Estimates for ideal, clean interfaces

According to ML-predicted r2SCAN+rVV10, a tetragonal CuGaSe2(101)/tetragonal Sr4P2O(110) junction has an ideal work of separation of 0.9 J/m². According to ML-predicted r2SCAN+rVV10, a TaN(11-20) [P-6m2]/tetragonal CuAl2(101) junction has an ideal work of separation of 3.1 J/m². At the ML-predicted r2SCAN+rVV10 level, a monoclinic CoGe(001)/orthorhombic ZrSi(001) junction shows an ideal work of separation of 3.7 J/m². According to ML-predicted r2SCAN+rVV10, an orthorhombic CuSe2(101)/tetragonal PdS(101) junction (remark: this method failed a lab check: work of separation) has an ideal work of separation of 0.7 J/m². At the ML-predicted r2SCAN+rVV10 level, an orthorhombic PdF4(110)/hexagonal Al5C3N(0001) junction shows an ideal work of separation of 2 J/m². According to ML-predicted r2SCAN+rVV10, an orthorhombic Sr2Si(100)/SiO2(001) [I-42d] junction has an ideal work of separation of 3.1 J/m². At the ML-predicted r2SCAN+rVV10 level, a δ-TaNi3(100)/tetragonal MoO2(101) junction shows an ideal work of separation of 3 J/m². According to ML-predicted r2SCAN+rVV10, an orthorhombic BaAg2(011)/CrB-type NiB(010) junction has an ideal work of separation of 1.8 J/m². According to ML-predicted r2SCAN+rVV10, a hexagonal AuSn(10-11)/B1 ThSe(100) junction has an ideal work of separation of 1.5 J/m². At the ML-predicted r2SCAN+rVV10 level, Sc(0001) bonded to andalusite-type Al2SiO5(001) (remark: this method failed a lab check: a work of adhesion's change between two substrates) shows an ideal work of separation of 2.3 J/m². According to ML-predicted r2SCAN+rVV10, P63/m Ti3Se4(10-10) on C2/m NbAs2(20-1) has an ideal work of separation of 1.5 J/m². According to ML-predicted r2SCAN+rVV10, a cubic LuRh2(110)/α-Ti3AlC2(0001) junction has an ideal work of separation of 4.6 J/m². According to ML-predicted r2SCAN+rVV10, a body-centered cubic W(100)/tetragonal Fe2B(001) junction has an ideal work of separation of 5.6 J/m². At the ML-predicted r2SCAN+rVV10 level, a bcc Cr(111)/β-BaB2O4(11-20) junction (remark: this method failed a lab check: work of separation) shows an ideal work of separation of 1.1 J/m². According to ML-predicted r2SCAN+rVV10, a MAX-phase Ti2GaN(10-10)/cubic BaS(100) junction (remark: this method failed a lab check: work of separation) has an ideal work of separation of 0.8 J/m². At the ML-predicted r2SCAN+rVV10 level, a tetragonal MoSi2(101)/orthorhombic BiTi8O7(010) junction shows an ideal work of separation of 2 J/m². At the ML-predicted r2SCAN+rVV10 level, a body-centered cubic Na(100)/TiAl3-type NbGa3(112) junction shows an ideal work of separation of 1.1 J/m². According to ML-predicted r2SCAN+rVV10, an orthorhombic Ru2Si(001)/tetragonal Si3Ge(112) [diamond structure (110)] junction (remark: this method failed a lab check: work of separation) has an ideal work of separation of 3.8 J/m². At the ML-predicted r2SCAN+rVV10 level, Pm-3m ScRh3(111) on Cmce P(010) (remark: this method failed a lab check: work of separation) shows an ideal work of separation of 2.7 J/m². At the ML-predicted r2SCAN+rVV10 level, a D0a Cu3Al(001)/tetragonal BaNb7O9(001) junction shows an ideal work of separation of 1.4 J/m². According to ML-predicted r2SCAN+rVV10, I4mm Pb2ZrTiO6(110) [perovskite (100)] on I-4 ZnIn2Se4(100) has an ideal work of separation of 0.3 J/m². At the ML-predicted r2SCAN+rVV10 level, an orthorhombic Mo2C(101)/rhombohedral RbHoS2(0001) junction (remark: this method failed a lab check: work of separation) shows an ideal work of separation of 0.5 J/m². At the ML-predicted r2SCAN+rVV10 level, a hexagonal Co(0001)/cubic ZnTe(111)A junction (remark: this method failed a lab check: work of separation) shows an ideal work of separation of 1.5 J/m². According to ML-predicted r2SCAN+rVV10, P4/mmm K2PtCl4(100) on P2/c GdTaO4(010) has an ideal work of separation of 0.3 J/m². According to ML-predicted r2SCAN+rVV10, an orthorhombic NiGe(101)/TaN(11-20) [P-6m2] junction has an ideal work of separation of 3.2 J/m². According to ML-predicted r2SCAN+rVV10, a fluorite-type PtIn2(111)/tetragonal MnAl(001) junction has an ideal work of separation of 2.3 J/m². At the ML-predicted r2SCAN+rVV10 level, a rhombohedral RbHoSe2(10-11)/monoclinic Ba3As14(010) junction shows an ideal work of separation of 0.5 J/m². According to ML-predicted r2SCAN+rVV10, Ag(111) on B-ended ReB2(0001) (rhenium diboride structure) (remark: this method has passed no lab check, and failed one on pairs that react) has an ideal work of separation of 1.7 J/m². According to ML-predicted r2SCAN+rVV10, Fd-3m Ti2C(111) on P63/mmc Ti3AlC2(0001) has an ideal work of separation of 5.2 J/m². According to ML-predicted r2SCAN+rVV10, P6/mmm AlB2(10-11) on P63/mmc Co(10-11) has an ideal work of separation of 3.9 J/m². According to ML-predicted r2SCAN+rVV10, Hf(0001) bonded to FeSi-type RhSi(001) (remark: this method has passed no lab check, and failed one on pairs that react) has an ideal work of separation of 4 J/m². At the ML-predicted r2SCAN+rVV10 level, a t-ZrO2(100)/high-temperature hexagonal BaAl2O4(0001) junction shows an ideal work of separation of 2.1 J/m².